Surrogate-model predictions

4H-SiC, substitutional As on the Si sublattice paired with Sr replacing a C atom
functional: surrogate HSE06
binding energy (attraction positive) for As_Si(+1) + Sr_C(+1) → As_Si–Sr_C(+2): 0.53 eV